# Values estimated by a neural network for possibly hypothetical materials

[ML-r²SCAN+rVV10] Ti₂N (101) with an In (101) overlayer (remark: this method failed a lab check): work of separation = 2.3 J m⁻²
[ML-r²SCAN+rVV10] CoAl(110) on Pt2Si(101) (ThH2 structure) (remark: this method failed a lab check): work of separation = 3.1 J m⁻²
[ML-r²SCAN+rVV10] TaN-terminated Ta₂N (−12−11) with a Ni (001) overlayer (remark: this method failed a lab check): work of separation = 4.6 J m⁻²
[ML-r²SCAN+rVV10] CoSi (001) with an Y (0001) overlayer (remark: this method failed a lab check): work of separation = 3.6 J m⁻²
[ML-r²SCAN+rVV10] CeO₂ (110) with a Cu₃Au (111) overlayer (remark: this method failed a lab check): work of separation = 1.1 J m⁻²
[ML-r²SCAN+rVV10] NaTaO₃ (010) with a NiAl (110) overlayer (remark: this method failed a lab check): work of separation = 0.7 J m⁻²
[ML-r²SCAN+rVV10] Ag(111) on WO2(111) (tugarinovite structure) (remark: this method failed a lab check): work of separation = 1.2 J m⁻²
[ML-r²SCAN+rVV10] Ni(111) on Ta2Si(101) (CuAl2 structure) (remark: this method failed a lab check): work of separation = 4.7 J m⁻²
[ML-r²SCAN+rVV10] LiYF₄ (112) with a Sr (111) overlayer (remark: this method failed a lab check): work of separation = 0.5 J m⁻²
[ML-r²SCAN+rVV10] MoB₂ (10−14) with a Mo (110) overlayer (remark: this method failed a lab check): work of separation = 4.6 J m⁻²
[ML-r²SCAN+rVV10] RhSi (001) with a Pt (001) overlayer (remark: this method failed a lab check): work of separation = 4.2 J m⁻²
[ML-r²SCAN+rVV10] Pd(001) on Ti-ended CaTiO3(010) (orthorhombic perovskite structure) (remark: this method failed a lab check): work of separation = 1.4 J m⁻²
[ML-r²SCAN+rVV10] Sr-terminated SrHfO₃ (010) with a NiAl (110) overlayer (remark: this method failed a lab check): work of separation = 1.1 J m⁻²
[ML-r²SCAN+rVV10] YB₆ (111) with a Rh (111) overlayer (remark: this method failed a lab check): work of separation = 3.5 J m⁻²
[ML-r²SCAN+rVV10] TaN-terminated Ta₂N (10−11) with an Ir (111) overlayer (remark: this method failed a lab check): work of separation = 3.8 J m⁻²
[ML-r²SCAN+rVV10] Co(0001) on ThO2(111) (fluorite structure) (remark: this method failed a lab check): work of separation = 1.2 J m⁻²